Learned estimates of DFT results for real and hypothetical materials.

ML-r2SCAN+rVV10 run on K₁₅Ce₂Pr₃Th₁₀Se₃₀ (space group P3m1) finished: N(E_F) = 0.342 per eV per atom
ML-r2SCAN+rVV10 run on takedaite (Ca₃(BO₃)₂) finished: estimated V(dE_g/dV) = -6.69 eV
ML-r2SCAN+rVV10 run on BaSn3Te4 (space group P4/mmm) finished: theoretical minimum κ_L = 0.370 W m-1 K-1
ML-r2SCAN+U run on Gd₂TaCoO₆ (space group Cmmm) finished: mass per unit volume = 8.49 g cm⁻³